Values estimated by a neural network for materials that may not exist (not calculations)

Compound; Method; Remark; Reversible work of separation per unit interface area [J/m2]
bilayer Ni2BiTe2; ML-r²SCAN+rVV10; this method failed a lab check; 0.443
bilayer NbNiTe5; ML-r²SCAN+rVV10; this method failed a lab check; 0.351